Surrogate-model predictions

BeO (space group P63mc), N_int, q = +3, wurtzite by estimated HSE06 => migration barrier 2.45 eV
SiO2 (space group P3221), C_int in charge state +2, α-quartz by ML-predicted HSE06 => hopping barrier for long-range diffusion 1.6 eV
ZnS (space group F-43m), Se_int, q = 0, zinc-blende by ML-estimated r2SCAN => migration barrier 0.75 eV
ZnSe (space group F-43m), La migration by the interstitial mechanism, zinc-blende, charge +3 by ML-estimated HSE06 => diffusion barrier 1.31 eV